These calculated values have been blurred a little, so none is exact

Calculations on a pair made of nitrogen at the carbon position and chlorine at the carbon position in 4H-silicon carbide with approximate HSE06 yield a binding energy (positive if they attract) (Cl_C(+2) + N_C(+1) → Cl_C–N_C(+3)) of -0.41 eV. Calculations on a pair made of magnesium at the hafnium position and lutetium at the hafnium position in m-hafnia with approximate HSE06 (remark: the host may rearrange around Lu_Hf–Mg_Hf(-1)) yield a binding energy (positive if they attract) (Lu_Hf(-1) + Mg_Hf(0) → Lu_Hf–Mg_Hf(-1)) of 0.32 eV. Calculations on a pair made of the oxygen vacancy and hafnium at the aluminum position in alpha-aluminum oxide (space group R-3c, rhombohedral) with approximate HSE06 yield a transition level above valence band (-2/-3) of 8.2 eV.